A fitted model's guesses for known or invented materials.

We ran ML-r2SCAN meta-GGA on the (100) surface of PdRh5Os4 in C2/m and found that its E_vac − E_F is 4.9 eV. When a SrBaTl(210) slab in Pnma, no. 62 is calculated with ML-DFT (PBEsol), the E_vac − E_F is 2.7 eV.